# Predictions of a model fitted to DFT for real and hypothetical materials (not calculations)

## SrF2 in Fm-3m, S on F's site
ML-r2SCAN with HSE06 band edges results
remark: further charges may be stable
(+/0) donor level above the valence band: 3.63 eV

## ordered Mg$_{0.5}$Cd$_{0.5}$Te$_{0.25}$Se$_{0.75}$ in C2, no. 5, substitutional Li on the Mg site (LiMg)
ML-DD-RSH-CAM results
remark: further charges may be stable
(+/0) donor level above the valence band: 0.29 eV

## ordered CuGaSe$_{0.5}$S$_{1.5}$ in C2, no. 5, substitutional Co on the Cu site (CoCu)
ML-hybrid DFT (HSE06) results
remark: further charges may be stable
(+/0) donor level above the valence band: 1.11 eV

## Cu2InGaTe2Se2 in C2, Co on Cu's site
ML-r2SCAN+rVV10 with HSE06 band edges results
remark: further charges may be stable
(+/0) donor level above the valence band: 0.62 eV

## Cu$_2$SiSeS$_2$ in Imm2, no. 44, substitutional P on the Si site (PSi)
ML-hybrid DFT (HSE06) results
remark: further charges may be stable
(+/0) donor level above the valence band: 0.46 eV

## AgCuGa$_2$O$_4$ in P$\bar{6}$m2, no. 187, substitutional Si on the Ga site (SiGa)
ML-r2SCAN with HSE06 band edges results
remark: further charges may be stable
(+/0) donor level above the valence band: 1.57 eV

## CdTa$_2$F$_{12}$ in P$\bar{1}$, no. 2, F monovacancy (VF)
ML-r2SCAN+rVV10 with HSE06 band edges results
remark: further charges may be stable
(+/0) donor level above the valence band: 6.12 eV

## Sr$_2$AlN$_2$F in Pnma, no. 62, Al antisite on the N site (AlN)
ML-hybrid DFT (HSE06) results
remark: further charges may be stable
(+/0) donor level above the valence band: 1.68 eV

## ZnO in P6$_3$mc, no. 186, substitutional Cl on the O site (ClO)
ML-r2SCAN with HSE06 band edges results
remark: further charges may be stable
(+/0) donor level above the valence band: 2.47 eV

## Sn(IO$_3$)$_4$ in P$\bar{1}$, no. 2, H at an interstitial site (H$_{i}$)
ML-r2SCAN+rVV10 with HSE06 band edges results
remark: further charges may be stable
(+/0) donor level above the valence band: 2.83 eV

## BeGa4Sb4Se in R3m, Sb vacancy
ML-hybrid DFT (HSE06) results
remark: further charges may be stable
(+/0) donor level above the valence band: 0.10 eV

## ZnIn4As4Se in R3m, Al on Zn's site
ML-r2SCAN+rVV10 with HSE06 band edges results
remark: further charges may be stable
(+/0) donor level above the valence band: 0.50 eV

## Sr$_2$Ca$_4$Zr$_3$O$_{12}$ in P2$_1$/c, no. 14, substitutional Ru on the O site (RuO)
ML-hybrid DFT (HSE06) results
remark: further charges may be stable
(+/0) donor level above the valence band: 2.96 eV

## Sr3MoO6 in R-3, interstitial O
ML-hybrid DFT (HSE06) results
remark: further charges may be stable
(+/0) donor level above the valence band: 1.46 eV

## In$_2$TiO$_5$ in Pnma, no. 62, substitutional Ta on the Ti site (TaTi)
ML-r2SCAN with HSE06 band edges results
remark: further charges may be stable
(+/0) donor level above the valence band: 3.69 eV

## GaAl$_2$P$_3$ in Cc, no. 9, substitutional Si on the Al site (SiAl)
ML-hybrid DFT (HSE06) results
remark: further charges may be stable
(+/0) donor level above the valence band: 2.25 eV

## C$_{10}$H$_8$Cl$_4$O$_6$Pb in C2/c, no. 15, substitutional N on the O site (NO)
ML-DD-RSH-CAM results
remark: further charges may be stable
(+/0) donor level above the valence band: 1.52 eV

## MgZrN$_2$ in I4$_1$/amd, no. 141, H at an interstitial site (H$_{i}$)
ML-hybrid DFT (HSE06) results
remark: further charges may be stable
(+/0) donor level above the valence band: 1.61 eV

## CaMgBiF in P4/nmm, no. 129, F monovacancy (VF)
ML-r2SCAN+rVV10 with HSE06 band edges results
remark: further charges may be stable
(+/0) donor level above the valence band: 0.91 eV

## CaMnBeP$_2$ in P$\bar{3}$m1, no. 164, Be antisite on the Ca site (BeCa)
ML-hybrid DFT (HSE06) results
remark: further charges may be stable
(+/0) donor level above the valence band: 0.01 eV

## Sr2GaTaO6 in I4/m, I on Sr's site
ML-hybrid DFT (HSE06) results
remark: further charges may be stable
(+/0) donor level above the valence band: 3.35 eV

## FeGa$_2$Se$_4$ in P$\bar{3}$m1, no. 164, Ga antisite on the Se site (GaSe)
ML-DD-RSH-CAM results
remark: further charges may be stable
(+/0) donor level above the valence band: 0.92 eV

## Ag$_2$V$_4$O$_{11}$ in C2/m, no. 12, substitutional Ca on the Ag site (Ca$_{Ag}$)
ML-r2SCAN with HSE06 band edges results
remark: further charges may be stable
(+/0) donor level above the valence band: 1.91 eV

## wurtz-stannite Ag$_2$CdGeS$_4$, substitutional Sr on the Ag site (SrAg)
ML-r2SCAN with HSE06 band edges results
remark: further charges may be stable
(+/0) donor level above the valence band: 1.72 eV

## CuInS$_2$ in P$\bar{4}$m2, no. 115, H at an interstitial site (H$_{i}$)
ML-hybrid DFT (HSE06) results
remark: further charges may be stable
(+/0) donor level above the valence band: 1.12 eV

## Na$_2$AuSb in Cmcm, no. 63, substitutional Ca on the Na site (CaNa)
ML-hybrid DFT (HSE06) results
remark: further charges may be stable
(+/0) donor level above the valence band: 0.68 eV

## MoWO6 in C2, interstitial W
ML-hybrid DFT (HSE06) results
remark: further charges may be stable
(+/0) donor level above the valence band: 3.14 eV

## barium bromapatite (Ba$_5$(PO$_4$)$_3$Br), O monovacancy (VO)
ML-r2SCAN with HSE06 band edges results
remark: further charges may be stable
(+/0) donor level above the valence band: 2.53 eV

## Zn4BeS5 in I-4m2, Ti on Zn's site
ML-r2SCAN+rVV10 with HSE06 band edges results
remark: further charges may be stable
(+/0) donor level above the valence band: 2.00 eV

## SnS in Pnma, no. 62, substitutional Al on the Sn site (AlSn)
ML-r2SCAN+rVV10 with HSE06 band edges results
remark: further charges may be stable
(+/0) donor level above the valence band: 0.68 eV

## Cs$_3$Rb$_2$BiP$_3$ in Pcca, no. 54, Bi antisite on the Rb site (BiRb)
ML-hybrid DFT (HSE06) results
remark: further charges may be stable
(+/0) donor level above the valence band: 0.36 eV

## BeO in P63mc, interstitial Cu
ML-r2SCAN with HSE06 band edges results
remark: further charges may be stable
(+/0) donor level above the valence band: 6.63 eV